formula	method	remark	result
β-Al1.5Ga0.5O3/β-AlGaO3 on β-Al0.5Ga1.5O3(010)	an ML model of a dielectric-dependent hybrid + spin-orbit coupling	this method failed a lab check	conduction band offset of β-AlGaO₃ with respect to β-Al₁.₅Ga₀.₅O₃ -0.40 eV
interface of PbHfO₃ with LaGa₀.₅In₀.₅O₃ on SrTiO₃(001)	an ML model of a dielectric-dependent hybrid + spin-orbit coupling	this method failed a lab check	conduction band offset of LaGa₀.₅In₀.₅O₃ with respect to PbHfO₃ 1.46 eV
interface of LaScO₃ with Sr₀.₅Pb₀.₅TiO₃ on SrTiO₃(001)	an ML model of a dielectric-dependent hybrid + spin-orbit coupling	this method failed a lab check	conduction band offset of Sr₀.₅Pb₀.₅TiO₃ with respect to LaScO₃ -2.73 eV
interface of β-(Al₀.₆₂₅Ga₀.₃₇₅)₂O₃ with β-(Al₀.₇₅Ga₀.₂₅)₂O₃ on β-Al₁.₅In₀.₂₅Ga₀.₂₅O₃(001)	an ML model of a dielectric-dependent hybrid + spin-orbit coupling	this method failed a lab check	conduction band offset of β-Al₁.₅Ga₀.₅O₃ with respect to β-Al₁.₂₅Ga₀.₇₅O₃ 0.18 eV